Surrogate-model predictions

surrogate HSE06 gives a vacancy of S next to interstitial Li in 2H-MoS2 in P63/mmc a complex binding energy (neutral pair from neutral constituents, energy released on pairing) of 1.41 eV.
ML-HSE06 gives the (F_i–Na_Ti) defect complex in anatase titanium dioxide in I41/amd a complex binding energy ((Na_Ti–F_i)′ formed from Na_Ti^× + F_i′, energy released on pairing) of 1.24 eV.
ML-estimated HSE06 gives Al on C's site next to Ca on C's site in C in Fd-3m a complex binding energy ((Al_C–Ca_C)′′ formed from Al_C′ + Ca_C′, energy released on pairing) of 0.78 eV.
ML-HSE06 gives the (Si_Se–Ge_Zn) defect complex in zinc selenide a complex binding energy ((Ge_Zn–Si_Se)^× formed from Ge_Zn^•• + Si_Se′′, energy released on pairing) of 2.39 eV.
estimated HSE06 gives the (Zn_Si–Na_Si) defect complex in silicon a complex binding energy (Fermi energy at the valence band edge, energy released on pairing) of 1.87 eV.
ML-estimated HSE06 predicts that the (Cl_O–Ca_Y) defect complex in C-type yttrium oxide has a complex binding energy (neutral pair from neutral constituents, energy released on pairing) of 5.17 eV.
ML-HSE06 predicts that the (Na_Sn–Mg_Sn) defect complex in rutile tin dioxide has a complex binding energy (neutral pair from neutral constituents, energy released on pairing) of 1.92 eV.
ML-HSE06 gives the (Be_i–Si_O) defect complex in antiferrodistortive strontium titanate a complex binding energy ((Si_O–Be_i)^•••• formed from Si_O^•• + Be_i^••, energy released on pairing) of 0.11 eV.
estimated HSE06 gives the (Ge_C–B_C) defect complex in 4H-silicon carbide a complex binding energy ((B_C–Ge_C)^• formed from B_C^× + Ge_C^•, energy released on pairing) of 1.13 eV.
ML-predicted HSE06 gives Sn on Ge's site next to Te on Ge's site in diamond-cubic Ge in Fd-3m a complex binding energy ((Sn_Ge–Te_Ge)^•• formed from Sn_Ge^× + Te_Ge^••, energy released on pairing) of 0.06 eV.
ML-predicted HSE06 gives the (Si_Ga–Ni_Ga) defect complex in β-gallium oxide in C2/m a complex binding energy ((Ni_Ga–Si_Ga)^• formed from Ni_Ga^× + Si_Ga^•, energy released on pairing) of 0.05 eV.
ML-predicted HSE06 gives Sn on Si's site next to Zr on Si's site in beta-Si3N4 in P63/m a complex binding energy ((Sn_Si–Zr_Si)^• formed from Sn_Si^× + Zr_Si^× + h⁺, energy released on pairing) of -0.09 eV.
estimated HSE06 gives the (N_i–Sc_Hf) defect complex in monoclinic hafnium oxide a complex binding energy ((Sc_Hf–N_i)^•• formed from Sc_Hf′ + N_i^•••, energy released on pairing) of 1.4 eV.
estimated HSE06 predicts that the (Zr_O–Hf_Zr) defect complex in monoclinic zirconia in P21/c has a complex binding energy ((Hf_Zr–Zr_O)′ formed from Hf_Zr^× + Zr_O′, energy released on pairing) of 0.2 eV.
ML-estimated HSE06 predicts that the (Mn_i–Ge_In) defect complex in c-indium oxide has a complex binding energy ((Ge_In–Mn_i)^• formed from Ge_In^• + Mn_i^×, energy released on pairing) of 0.29 eV.
estimated HSE06 predicts that the (Si_La–Ga_La) defect complex in hexagonal lanthanum oxide in P-3m1 has a complex binding energy (neutral pair from neutral constituents, energy released on pairing) of 0.44 eV.